Every entry in this file is a machine-learned estimate of what the listed functional would return, not a calculated or measured result. Some random noise has been added.

The estimated DFT (r2SCAN) number for the relaxed separation work (lower of the values for leaving the impurity on the film or on the substrate) of Au(111) deposited over 1.2e15 atoms/cm² of C on SrMoO4(001) (remark: not checked against measurements) is about 0.04 J/m2.
The binding energy of the added interstitial that estimated hybrid DFT (HSE06) assigns to the Ru interstitial held at the S3V complex in elemental silicon (Si) (remark: all defects neutral) is 1.4 eV.
Result for In(101) on Ta2O5(111) with Mn at a dose of 4.0e14 cm^-2 where the two meet (remark: not checked against measurements), estimated DFT (r2SCAN) level, relaxed work of separation: about 0.39 J/m2.
The estimated DFT (r2SCAN) interfacial segregation energy (energy at the preferred interface site, taking the semiconductor interior as zero) for a single C interstitial at the buried interface of Lu-covered Si(111) (remark: an idealized interface) is -3.11 eV.
Within estimated hybrid DFT (HSE06), the association energy for neutral defects (isolated defects minus complex) for the complex formed by a substitutional Ni impurity and a substitutional Ti impurity in diamond cubic silicon (Fd-3m, no. 227) comes to about 1.4 eV.
This section concerns a vacancy whose nearest neighbours include three Si in germanium (Ge) with an extra Ag atom between lattice sites attached, whose trap binding energy (last interstitial only, all species neutral, positive if trapped) in estimated hybrid DFT (HSE06) is 3.8 eV.
Method: estimated hybrid DFT (HSE06); property: binding energy (positive if they attract) (between neutral defects); structure: the tungsten interstitial neighboring titanium on a lattice site in silicon-I; value: 1.7 eV.
According to estimated hybrid DFT (HSE06), the trap binding energy (last interstitial only, all species neutral, positive if trapped) for a single Ga2V defect in diamond cubic silicon (Fd-3m) with the Ta_i defect attached equals about 2.4 eV.
The interfacial work of separation (both surfaces relaxed, impurity retained by the one that binds it more strongly) obtained with estimated r²SCAN+rVV10 for the Ir(111)/Na2O(111) junction incorporating Al impurities at 1.9e14 cm⁻² (remark: this method failed a lab check: a work of adhesion's change between two substrates) is 1.82 J/m2.
In this work, the binding energy of the complex (positive means attraction) for neutral pair from neutral constituents for the (Ti<sub>i</sub>–Au<sub>Be</sub>) defect complex in wurtzite BeO at the estimated hybrid DFT (HSE06) level is 7.33 eV.
Note on Mo-terminated Mo3Si(001) coated with Ag(111), with O at 13.3 atoms per nm² at the boundary (remark: this method has passed no lab check, and failed one on pairs that react): relaxed work of separation (cost per unit area of detaching the film, with the impurity on the more favourable face) with estimated r²SCAN+rVV10 is 0.90 J/m2.
The estimated DFT (r2SCAN) data give the separation energy per unit area (after relaxation, impurity kept on the side that minimizes the energy) for the Al(111)/HfSi2(111) junction incorporating Zr at a coverage of 0.94 ML (remark: not checked against measurements) as about 2.8 J/m2.
For reference, the estimated hybrid DFT (HSE06) complex binding energy (> 0 is attractive) for neutral defects for interstitial lithium neighboring a sodium substitutional on germanium in zincblende Si0.5Ge0.5 (compositionally ordered alloy) is about 1.9 eV.
